# A fitted model's guesses for materials that may not exist (not first-principles results)

Calculations on CeZnIn (P63/mmc) with ML-r²SCAN (remark: probably metallic, and in good metals electrons carry most of the heat) yield an amorphous limit of the lattice thermal conductivity of 0.592 W/m-K.
With ML-r²SCAN, we obtain for Re3Ru3W4C10 (Pmmn) (remark: probably metallic, and in good metals electrons carry most of the heat) an amorphous limit of the lattice thermal conductivity of 1.82 W/m-K.
Calculations on KCo2P4 (Fddd) with ML-r²SCAN (remark: probably metallic, and in good metals electrons carry most of the heat) yield an amorphous limit of the lattice thermal conductivity of 1.11 W/m-K.
Calculations on SrNiIrO6 (P-31c) with ML-r²SCAN yield an amorphous limit of the lattice thermal conductivity of 1.08 W/m-K.
With ML-r²SCAN, we obtain for BaEr2Hf3Bi2O13 (Cmce) an amorphous limit of the lattice thermal conductivity of 1.06 W/m-K.
With ML-r²SCAN+rVV10, we obtain for Eu3BBi (Pm-3m) (remark: probably metallic, and in good metals electrons carry most of the heat) an amorphous limit of the lattice thermal conductivity of 0.415 W/m-K.
With ML-r²SCAN, we obtain for VAl2Ge (I4/mmm) (remark: probably metallic, and in good metals electrons carry most of the heat) an amorphous limit of the lattice thermal conductivity of 1.37 W/m-K.
With ML-r²SCAN, we obtain for Ti5Cr4Sc (P4/mmm) (remark: probably metallic, and in good metals electrons carry most of the heat) an amorphous limit of the lattice thermal conductivity of 1.01 W/m-K.
With ML-r²SCAN, we obtain for Sc2Zn2Zr (Immm) (remark: probably metallic, and in good metals electrons carry most of the heat) an amorphous limit of the lattice thermal conductivity of 0.828 W/m-K.
With ML-r²SCAN, we obtain for Hf2ZnC (R-3m) (remark: probably metallic, and in good metals electrons carry most of the heat) an amorphous limit of the lattice thermal conductivity of 0.84 W/m-K.
Calculations on Fe3Pd2Au (C2/m) with ML-r²SCAN (remark: probably metallic, and in good metals electrons carry most of the heat) yield an amorphous limit of the lattice thermal conductivity of 0.85 W/m-K.
With ML-r²SCAN, we obtain for Ti3Al2Ga2Cu3Ru3Pt5 (Ama2) (remark: probably metallic, and in good metals electrons carry most of the heat) an amorphous limit of the lattice thermal conductivity of 1.02 W/m-K.
Calculations on La3Zn2In7 (R-3m) with ML-r²SCAN (remark: probably metallic, and in good metals electrons carry most of the heat) yield an amorphous limit of the lattice thermal conductivity of 0.522 W/m-K.
Calculations on Ba22YAl28Ge16 (Cmmm) with ML-r²SCAN (remark: probably metallic, and in good metals electrons carry most of the heat) yield an amorphous limit of the lattice thermal conductivity of 0.542 W/m-K.
Calculations on TaNi2Pd (P4/nmm) with ML-r²SCAN (remark: probably metallic, and in good metals electrons carry most of the heat) yield an amorphous limit of the lattice thermal conductivity of 1.02 W/m-K.
With ML-r²SCAN+U, we obtain for MnSbO4 (I41md) an amorphous limit of the lattice thermal conductivity of 1.64 W/m-K.
With ML-r²SCAN, we obtain for Ca6VIn3O13 (I4/mmm) an amorphous limit of the lattice thermal conductivity of 1.38 W/m-K.
Calculations on SrHfTiN3 (P21/m) with ML-r²SCAN (remark: probably metallic, and in good metals electrons carry most of the heat) yield an amorphous limit of the lattice thermal conductivity of 1.32 W/m-K.
Calculations on Y(ZrN2)Cl (P21/m) with ML-r²SCAN yield an amorphous limit of the lattice thermal conductivity of 0.89 W/m-K.
With ML-r²SCAN, we obtain for Ca2HfSn9 (P4/mmm) (remark: probably metallic, and in good metals electrons carry most of the heat) an amorphous limit of the lattice thermal conductivity of 0.442 W/m-K.
Calculations on Ca2Co12O7 (P-6) with ML-r²SCAN (remark: probably metallic, and in good metals electrons carry most of the heat) yield an amorphous limit of the lattice thermal conductivity of 1.33 W/m-K.
With ML-r²SCAN+rVV10, we obtain for K3Sm3As2S11 (P2/m) an amorphous limit of the lattice thermal conductivity of 0.483 W/m-K.
Calculations on PtCuAl4 (P4/mmm) with ML-r²SCAN (remark: probably metallic, and in good metals electrons carry most of the heat) yield an amorphous limit of the lattice thermal conductivity of 0.99 W/m-K.
With ML-r²SCAN, we obtain for Ba4TiAlIn25Pt14Rh (P3) (remark: probably metallic, and in good metals electrons carry most of the heat) an amorphous limit of the lattice thermal conductivity of 0.484 W/m-K.
Calculations on Sr3ZrV2Sn7O23 (P-1) with ML-r²SCAN yield an amorphous limit of the lattice thermal conductivity of 1.21 W/m-K.
Calculations on BiSnAsS (P3m1) with ML-r²SCAN+rVV10 (remark: probably metallic, and in good metals electrons carry most of the heat) yield an amorphous limit of the lattice thermal conductivity of 0.387 W/m-K.
Calculations on Sc2In2GaGeAu2 (R-3m) with ML-r²SCAN (remark: probably metallic, and in good metals electrons carry most of the heat) yield an amorphous limit of the lattice thermal conductivity of 0.556 W/m-K.
With ML-r²SCAN, we obtain for ScAlTa6 (Pmm2) (remark: probably metallic, and in good metals electrons carry most of the heat) an amorphous limit of the lattice thermal conductivity of 0.663 W/m-K.
Calculations on Cu3Al3Si2 (Cmcm) with ML-r²SCAN (remark: probably metallic, and in good metals electrons carry most of the heat) yield an amorphous limit of the lattice thermal conductivity of 1.17 W/m-K.
Calculations on BaRe(BO3)2 (R-3c) with ML-r²SCAN yield an amorphous limit of the lattice thermal conductivity of 1.04 W/m-K.
With ML-r²SCAN, we obtain for Al3VB10Ir20 (Fm-3m) (remark: probably metallic, and in good metals electrons carry most of the heat) an amorphous limit of the lattice thermal conductivity of 1.19 W/m-K.
Calculations on Ba3SrO6 (P21/c) with ML-r²SCAN yield an amorphous limit of the lattice thermal conductivity of 0.779 W/m-K.